At the ML-HSE06 + spin-orbit coupling level, In0.25Ga0.75As0.375P0.625/In0.1875Ga0.8125As0.75Sb0.25 on In0.4375Al0.5625As(001) (remark: this method failed a lab check) shows a valence-band offset (first layer minus the second layer) of -0.3 eV.
According to ML-r2SCAN meta-GGA, a (110)-oriented surface of TaV2Rh (Ama2) has a work function Φ of 4.2 eV.
At the ML-r2SCAN meta-GGA level, LiLa3YMgPdO10 (P-1) (remark: without LO-TO splitting) shows a highest phonon wavenumber at q = 0 (without LO–TO splitting) of 643 1/cm.
At the ML-r2SCAN+rVV10 with HSE06 band edges level, a Ti(0001) coating on lithiophosphate-structured Li3PO4(010) shows an n-type barrier height of 3.0 eV.
At the ML model of the study of a defect (r2SCAN+rVV10, against HSE06's band edges, with one trapped carrier's self-interaction removed) level, a Li_Cd center in CdGaAsSe (P-1) (remark: further charges may be stable) shows a defect formation energy E_f (EF at midgap, most favorable chemical potentials) of 0.5 eV.
At the ML-r2SCAN meta-GGA level, Ca3GeTe4 (R-3m) (remark: without LO-TO splitting) shows a highest phonon wavenumber at q = 0 (without LO–TO splitting) of 221 1/cm.
At the ML-r2SCAN meta-GGA level, the interface between Hf3Pb and amorphous Al2O3, with 7 interfacial O atoms per nm² (remark: a learned potential made the glass) shows a work of separation with slabs frozen at the interface geometry of 2.5 J/m^2.
At the ML-r2SCAN+rVV10 level, a Ce(111) coating on ZrO2(100) (polar orthorhombic hafnia type) (remark: this method failed a lab check) shows a work of separation (WoS) of 2.1 J/m^2.